Approximate values: calculated results with some random noise added.

With approximate hybrid DFT (HSE06), the complex binding energy (neutral defects, positive means attraction) for As on Ga's site next to Cu on Ga's site in zinc-blende GaAs (F-43m) is 2.34 eV.
In the case of F on O's site next to interstitial H in monoclinic ZrO2 (P21/c), the complex binding energy (neutral defects, positive means attraction) from approximate hybrid DFT (HSE06) is about 2.02 eV.
As for a Pt substitutional paired with a Te substitutional ($\mathrm{Pt_{Si}}$–$\mathrm{Te_{Si}}$) in diamond cubic elemental silicon (Fd$\bar{3}$m), the complex binding energy (neutral defects, positive means attraction) with approximate hybrid DFT (HSE06) comes out at 1.32 eV.
The approximate hybrid DFT (HSE06) functional places the complex binding energy (neutral defects, positive means attraction) for Al on Ge's site next to interstitial H in diamond-cubic Ge (Fd-3m) at 1.31 eV.
Based on approximate hybrid DFT (HSE06), the complex binding energy (neutral defects, positive means attraction) for a N substitutional paired with a Sn substitutional ($\mathrm{N_{Ge}}$–$\mathrm{Sn_{Ge}}$) in germanium-I is estimated at 0.68 eV.
Here the complex binding energy (neutral defects, positive means attraction) for a N atom occupying a C lattice site paired with a N atom occupying a C lattice site ($\mathrm{N_{C}}$–$\mathrm{N_{C}}$) in 4H-carborundum (P6$_3$mc) is given by approximate hybrid DFT (HSE06) as about -0.37 eV.
This section concerns the F interstitial paired with the H interstitial ($\mathrm{F_{i}}$–$\mathrm{H_{i}}$) in hexagonal gallium mononitride (remark: F_i–H_i can rearrange into a lower defect; F_i can rearrange into a lower defect), whose complex binding energy (neutral defects, positive means attraction) in approximate hybrid DFT (HSE06) is about 4.37 eV.
Result for a Cl atom occupying a S lattice site paired with a Ti atom occupying a Mo lattice site ($\mathrm{Cl_{S}}$–$\mathrm{Ti_{Mo}}$) in molybdenite (molybdenum(IV) sulfide) (P6$_3$/mmc), approximate hybrid DFT (HSE06) level, complex binding energy (neutral defects, positive means attraction): about 1.64 eV.
Within the approximate hybrid DFT (HSE06) approximation, the complex binding energy (neutral defects, positive means attraction) for a P substitutional paired with a Sn substitutional ($\mathrm{P_{Ge}}$–$\mathrm{Sn_{Ge}}$) in diamond-cubic germanium (Fd$\bar{3}$m) takes the value about 0.31 eV.
The approximate hybrid DFT (HSE06) data give the complex binding energy (neutral defects, positive means attraction) for F on O's site next to Nb on Ti's site in tetragonal SrTiO3 (I4/mcm) (remark: sensitive to the host's soft mode; the perfect host can distort, which the reference lacks) as about -0.1 eV.
Next is a B atom occupying a Ge lattice site paired with a B atom occupying a Si lattice site ($\mathrm{B_{Ge}}$–$\mathrm{B_{Si}}$) in zincblende Si$_{0.5}$Ge$_{0.5}$ (ordered alloy structure) (remark: B_Si(-1) can rearrange into a lower defect), where approximate hybrid DFT (HSE06) puts the complex binding energy (neutral defects, positive means attraction) at about -0.6 eV.
The complex binding energy (neutral defects, positive means attraction) that approximate hybrid DFT (HSE06) assigns to Be on Ga's site next to F on O's site in β-Ga2O3 (C2/m) is about 3.6 eV.
